Output of a DFT surrogate (not first-principles results).

crystal; space group; system; functional; remark; trap level Et − Ev (+1/0) [eV]
tetragonal Ag2BeSnSe4; #82; point defect Cl_Se; ML-r2SCAN+rVV10 with HSE06 band edges; further charges may be stable; 1.06